Calculated results with some random noise added

[approximate HSE06] m-ZrO2, O at an interstitial site as a nearest neighbour of an extra H atom between lattice sites: binding energy when E_F lies at the host's own trapped hole's level = -1.31 eV
[approximate HSE06] wurtzite GaN, S on N's site next to interstitial H: binding energy (positive if they attract) (between neutral defects) = 1.35 eV
[approximate HSE06] tetragonal SrTiO3, complex of fluorine substituting for oxygen and a V_Sr vacancy (remark: sensitive to the host's soft mode; the perfect host can distort, which the reference lacks): binding energy with the Fermi level at the conduction band's bottom = 0.31 eV
[approximate HSE06] cubic BN, N vacancy beside Mg replacing a B atom (remark: v_N can rearrange into a lower defect): binding energy associated with Mg_B(-1) + v_N(0) → Mg_B–v_N(-1) = 3.73 eV
[approximate HSE06] wurtzite ZnO (P63mc), Ag_Zn-Na_Zn pair (remark: a level of Na_Zn may be missing): binding energy (attraction positive) for Ag_Zn(-1) + Na_Zn(-1) → Ag_Zn–Na_Zn(-2) = -0.43 eV
[approximate HSE06] α-Al2O3, first-neighbour pair formed by the H_i defect and the O interstitial: binding energy (positive if they attract) (between neutral defects) = 2.91 eV
[approximate HSE06] rock-salt MgO, Li atom occupying a Mg site next to a Ti atom occupying a Mg site: binding energy (Fermi level at the valence band's top) = 0.86 eV
[approximate HSE06] Hf0.5Zr0.5O2 in hafnia's polar orthorhombic form, with Hf and Zr in alternate (001) planes, Al_Zr-H_i complex: Fermi-level-dependent binding energy at mid-gap = 0.47 eV
[approximate HSE06] hexagonal La2O3, Sr_La substitutional defect next to substitutional F on the O site (remark: a level of F_O(0) may be missing): charge-neutral pair binding energy = 4.73 eV
[approximate HSE06] monoclinic HfO2 (P21/c), substitutional C on the O site with F on the O sublattice as its nearest neighbour (remark: C_O–F_O(+5) may not be converged): complex binding energy for total charge +5 = -1.34 eV
[approximate HSE06] quartz-type GeO2, V_O vacancy next to a H_i interstitial: binding energy of the complex formed via v_O(0) + H_i(+1) → v_O–H_i(+1) = 0.23 eV
[approximate HSE06] tetragonal rutile SnO2, In on the Sn site next to an In_Sn substitution: fixed-charge binding energy (q = -2) = -0.57 eV